* Ti<sub>4</sub>SiPAl<sub>2</sub> [#187]: ML-DFT (r2SCAN) elastic modulus (E) 200 GPa